Within ML-r2SCAN+rVV10 shifted to the HSE06 gap, CaSrLi₂Cl₆ (space group R3, #146) is found to have an ideal solar cell efficiency for a 0.5 μm thick absorber with direct absorption only of 0.0 %. Within ML-r2SCAN, calcium heptafluorotantalate (space group P2₁/m, #11) is found to have an average sound velocity of 2.59 km s⁻¹. Ga₂ZnLa₃ (space group P4/mmm, #123) was studied in ML-r2SCAN, where its cell volume per atom equals 26.8 Å3/atom. TlGaTe (space group Cmcm, #63) was studied in ML-r2SCAN+rVV10, where its reflectivity (550 nm) equals 51.1 %. Within ML-r2SCAN+rVV10, the (110) surface of Cs2TeS2 (space group Cmc21) is found to have a predicted forbidden gap width at the crystal surface of 1.45 eV. Within ML-r2SCAN, TaPd₉Sb₂ (space group P4/mmm, #123) is found to have a solar absorptance α_s (opaque) of 40.2 %. zinc diphosphide (space group I4₁22, #98) was studied in ML-r2SCAN, where its mean LO phonon frequency ω_LO equals 24.5 meV. Within ML-r2SCAN, HgSnCuRbTe₂Se₂ (space group Cmm2, #35) is found to have an energy spacing of the two uppermost valence bands of 0.022 eV. Within ML-r2SCAN with spin–orbit coupling, BiCa₂Rb₃O₆ (space group C2/m, #12) is found to have a CB spin splitting of 0.0 meV. Within ML-r2SCAN, Mn3Ni (space group P63/mmc) (remark: probably metallic, and in good metals electrons carry most of the heat) is found to have a κ_L,min of 1.14 W/(m·K). Within ML-r2SCAN, IrMg₄ (space group I4/m, #87) is found to have an ε_2^inter(3 eV) of 13.8. Within ML-r2SCAN+rVV10 with HSE06 band edges, P-6m2 WN(0001) on P-3m1 HfS2(0001) (remark: this method failed a lab check) is found to have a Schottky barrier height for holes of 1.58 eV. Within ML-r2SCAN, W₂Zn₃O₉ (space group P2₁/m, #11) is found to have a highest LO phonon frequency at Γ of 1006 1/cm. Ac₁₃P₁₂Cl₃ (space group P2₁/m, #11) was studied in ML-r2SCAN+rVV10, where its magnetic moment equals 0.000 μB/atom. AlBa₃Se₄Cl (space group Cm, #8) was studied in ML-r2SCAN+rVV10 and r2SCAN, where its mean LO phonon frequency ω_LO equals 19.0 meV. Within ML-r2SCAN, Pt₂CuMg₂ (space group Cmmm, #65) is found to have a lowest volume plasmon energy E_p of 13.2 eV. Within ML-r2SCAN, Pt₆PdNi₂ (space group C2/m, #12) is found to have a Debye characteristic temperature from the first moment of the phonon spectrum of 261 K. The (100) surface of Ge2TeN2 (space group Cmc21) was studied in ML-r2SCAN, where its isotropic part of the surface stress tensor (positive for tension) equals -0.36 N/m. Within ML-r2SCAN, the (011) surface of NaInPaS4 (space group Imma) is found to have an isotropic part of the surface stress tensor (positive for tension) of 0.21 N/m. Within ML-r2SCAN, CaAlO(BO3) (space group Pccn) is found to have a single-crystal elastic constant C11 of 149 GPa. Within ML-r2SCAN, Ga₃CoY₃ (space group C2/m, #12) is found to have a magnetic moment of 0.001 μB/atom. Within ML-r2SCAN, Sn₄ZrHf₃Ge₄S₂₄ (space group P4₂nm, #102) is found to have a gap to the next-higher conduction band of 0.12 eV. Within ML-r2SCAN+U, VMnF₄ (space group P2₁/c, #14) (T = 300 K) is found to have a κ_lat (c axis) of 8.8 W/(m·K). Ca₂Te₃ (space group C2/c, #15) was studied in ML-r2SCAN+rVV10, where its predicted dE_g^dir/d ln V equals 1.20 eV.